Estimated by a model fitted to DFT

{"compound": "cubic AgCl(100)/cubic PbSe(100) interface", "method": "estimated r2SCAN+rVV10", "work of separation [J/m²]": 0.55}
{"compound": "Cmcm YSi(010) on P63/mcm Ti5Si3(10-10)", "method": "estimated r2SCAN+rVV10", "work of separation [J/m²]": 2.74}
{"compound": "Cmcm Ta3N5(110) on R-3 MgTiO3(01-12)", "method": "estimated r2SCAN+rVV10", "work of separation [J/m²]": 1.48}
{"compound": "Pm-3n Nb3Ge(111) on P6/mmm YGa2(11-20)", "method": "estimated r2SCAN+rVV10", "work of separation [J/m²]": 3.29}
{"compound": "trigonal HfTe2(0001)/cubic LaSn3(111) interface", "method": "estimated r2SCAN+rVV10", "work of separation [J/m²]": 0.54}
{"compound": "hexagonal Hf(10-10)/rhombohedral KErS2(0001) interface", "method": "estimated r2SCAN+rVV10", "remark": "this method failed a lab check: work of separation", "work of separation [J/m²]": 0.34}
{"compound": "B2 ErMg(111)/D022 NbGa3(101) interface", "method": "estimated r2SCAN+rVV10", "work of separation [J/m²]": 2.99}
{"compound": "Pt3Sn(111) on Ti-ended Ti2AlN(0001) (211 MAX structure)", "method": "estimated r2SCAN+rVV10", "remark": "this method has passed no lab check, and failed one on pairs that react", "work of separation [J/m²]": 5.1}
{"compound": "Co(0001) on B-ended Ta2B(001) (CuAl2 structure)", "method": "estimated r2SCAN+rVV10", "remark": "this method has passed no lab check, and failed one on pairs that react", "work of separation [J/m²]": 4.83}
{"compound": "orthorhombic PbZrO3(001)/cubic SrZrO3(100) interface", "method": "estimated r2SCAN+rVV10", "work of separation [J/m²]": 2.85}
{"compound": "rhombohedral ZrCl2(0001)/cubic InP(100) interface", "method": "estimated r2SCAN+rVV10", "work of separation [J/m²]": 0.25}
{"compound": "orthorhombic Nb3B4(001)/orthorhombic ZrSi(111) interface", "method": "estimated r2SCAN+rVV10", "work of separation [J/m²]": 3.71}
{"compound": "tetragonal Dy2O2Te(101)/monoclinic PbTi3O7(001) interface", "method": "estimated r2SCAN+rVV10", "work of separation [J/m²]": 1.87}
{"compound": "P-3m1 Ta2C(0001) on Pm-3m ScAl3(100)", "method": "estimated r2SCAN+rVV10", "work of separation [J/m²]": 4.17}
{"compound": "orthorhombic PtGe(001)/tetragonal Mo2B(101) interface", "method": "estimated r2SCAN+rVV10", "work of separation [J/m²]": 3.49}
{"compound": "CuPd(110)–ZrC(110) interface", "method": "estimated r2SCAN+rVV10", "remark": "this method has passed no lab check, and failed one on pairs that react", "work of separation [J/m²]": 3.93}
{"compound": "Im-3m Ta(110) on Pa-3 PdAs2(100)", "method": "estimated r2SCAN+rVV10", "work of separation [J/m²]": 3.63}
{"compound": "orthorhombic PtSi(101)/hexagonal CaIn2P2(10-10) interface", "method": "estimated r2SCAN+rVV10", "remark": "this method failed a lab check: work of separation", "work of separation [J/m²]": 1.05}
{"compound": "hexagonal TiB2(10-11)/rhombohedral Ga2O3(0001) interface", "method": "estimated r2SCAN+rVV10", "remark": "this method failed a lab check: work of separation", "work of separation [J/m²]": 1.81}
{"compound": "hexagonal Zr(10-10)/cubic BAs(110) interface", "method": "estimated r2SCAN+rVV10", "remark": "this method failed a lab check: work of separation", "work of separation [J/m²]": 2.93}
{"compound": "R32 Ni3S2(01-12) on Pnma LaInO3(001)", "method": "estimated r2SCAN+rVV10", "remark": "this method failed a lab check: work of separation", "work of separation [J/m²]": 1.29}
{"compound": "cubic YZn(110)/tetragonal Sn(110) interface", "method": "estimated r2SCAN+rVV10", "work of separation [J/m²]": 2.04}
{"compound": "Fm-3m K2PdCl6(110) on P21/m Bi2In4S9(001)", "method": "estimated r2SCAN+rVV10", "work of separation [J/m²]": 0.28}
{"compound": "cubic ScAs(100)/orthorhombic ZrGe2(001) interface", "method": "estimated r2SCAN+rVV10", "work of separation [J/m²]": 1.44}